Machine-learning estimates, not calculations

surrogate r2SCAN+rVV10 gives a film of Fe(111) on Al4CO4(110) (remark: this method failed a lab check: work of separation) a work of separation W_sep of 1.33 J/m2.
surrogate r2SCAN+rVV10 predicts that a film of TaAs(103) on PtIn2(111) has a work of separation W_sep of 1.29 J/m2.
surrogate r2SCAN+rVV10 gives a film of SiC(110) [F-43m] on Zn2SnO4(010) [spinel (110)] a work of separation W_sep of 4.8 J/m2.
surrogate r2SCAN+rVV10 gives the Cu(001)–Y2Si2O7(111) (thortveitite type) interface (remark: this method failed a lab check: a work of adhesion's change between two substrates) a work of separation W_sep of 0.92 J/m2.
surrogate r2SCAN+rVV10 gives a film of LiGa(111) on MgTiO3(0001) (remark: this method failed a lab check: work of separation) a work of separation W_sep of 1.4 J/m2.
surrogate r2SCAN+rVV10 predicts that a film of HgCdO2(100) on FeSe2(010) has a work of separation W_sep of 0.76 J/m2.
surrogate r2SCAN+rVV10 gives Pm-3n Mo3Ga(110) on R3m GeTe(11-20) (remark: this method failed a lab check: work of separation) a work of separation W_sep of 3.08 J/m2.
surrogate r2SCAN+rVV10 predicts that P63/mmc Ti2AlN(0001) on P-3m1 La2O3(01-11) (remark: this method failed a lab check: work of separation) has a work of separation W_sep of 1.7 J/m2.
surrogate r2SCAN+rVV10 predicts that a film of Pd3Te2(021) on VRh3(110) has a work of separation W_sep of 3.46 J/m2.
surrogate r2SCAN+rVV10 gives a film of Hf(0001) on InAs(110) (remark: this method failed a lab check: work of separation) a work of separation W_sep of 2.31 J/m2.
surrogate r2SCAN+rVV10 gives a film of NbAs(001) on Cu3NbS4(100) (remark: this method failed a lab check: work of separation) a work of separation W_sep of 2.27 J/m2.
surrogate r2SCAN+rVV10 predicts that the K(110)–Mo-terminated Mo3Si(001) (A15 type) interface (remark: this method has passed no lab check, and failed one on pairs that react) has a work of separation W_sep of 1.02 J/m2.